Estimates only: a machine-learned model predicted what each named method would give, and no value below is a calculation or measurement. Some random noise has been added.

As for one chlorine atom in an interstitial position attached to a vacancy whose nearest neighbours include two Be in α-Ge (remark: all defects neutral), the stepwise interstitial binding energy with ML-HSE comes out at about 4.3 eV.
Property: pairing energy (neutral pair from neutral constituents, energy cost of separating the pair); system: nitrogen on a lattice site neighboring palladium on a lattice site (N_Si–Pd_Si) in diamond cubic silicon; ML-HSE value: 2.15 eV.
Modelling the (Be_Si–Hfᵢ) defect complex in zinc-blende Si₀.₅Ge₀.₅ (atomically ordered alloy) with ML-HSE, one finds that the binding energy (positive if they attract) (between neutral defects) is about 2.23 eV.
Here the complex binding energy for neutral defects (> 0 is attractive) for the complex formed by Ta at an interstitial site and Zn at an interstitial site in zinc-blende Si$_{0.5}$Ge$_{0.5}$ (ordered alloy) is given by ML-HSE as about 0.8 eV.
What does ML-HSE give for the E_b (> 0 is attractive) for neutral defects of the Zn_{Si}-La_{Si} associate in zinc-blende Si₀.₅Ge₀.₅ (an ordered alloy)? 0.9 eV.
Note on a nearest-neighbor Y_{Ge}–N_{i} pair in diamond-cubic germanium (No. 227): binding energy for neutral pair from neutral constituents (energy released on pairing) with ML-HSE is 2.2 eV.
Using ML-HSE, we find that the E_bind for neutral pair from neutral constituents (> 0 is attractive) for C incorporated on the Si sublattice paired with Fe at an interstitial site in zinc-blende SiGe (F-43m, ordered mixed crystal) is 1.1 eV.
System: an Al–Sn defect pair (Al_Ge–Sn_Si) in zinc-blende Si₀.₅Ge₀.₅ (F4̄3m, #216, alloy in an ordered configuration); functional: ML-HSE; binding energy (positive if they attract) (between neutral defects): 0.11 eV.
Question: For the Au_{Si}-B_{Ge} complex in zinc blende SiGe (F-43m, alloy in an ordered configuration), what is the binding energy (positive if they attract) (between neutral defects) in ML-HSE? Answer: about 0.56 eV.
Result for Au on Si's site next to Fe on Si's site in zinc-blende SiGe (F-43m, an ordered alloy), ML-HSE level, E_bind for neutral pair from neutral constituents (> 0 is attractive): 0.54 eV.
With exchange and correlation described by ML-HSE, the pair binding energy (positive = bound) for neutral pair from neutral constituents for F on Ge's site next to Ta on Ge's site in diamond-cubic Ge (Fd-3m) is 1.97 eV.
Checked the ML-HSE cumulative binding energy for a dopant-vacancy complex of composition SeAl3V in diamond-cubic germanium (Fd-3m) (remark: all defects neutral) and got 3.6 eV.
The value we adopt for the ML-HSE binding energy (positive if they attract) (between neutral defects) of Mg on Si's site next to interstitial Ru in zinc-blende SiGe (F-43m, an ordered alloy) is 1.8 eV.
Using ML-HSE, we find that the trapping energy (energy released when the neutral cluster binds one more neutral interstitial) for the defect in Si-I made by adding the cobalt interstitial to a vacant site bordered by three N in substitutional positions is 0.6 eV.
Checked the ML-HSE binding energy of the added interstitial for the defect in diamond cubic Si (Fd-3m, No. 227) made by adding a single platinum interstitial to the C2V cluster (remark: all defects neutral) and got about 3.9 eV.
If ML-HSE is used for a defect pair of chlorine at an interstitial site and vanadium at an interstitial site in diamond cubic Si (Fd-3m), the resulting binding energy (isolated defects minus complex) for neutral pair from neutral constituents is 0.4 eV.
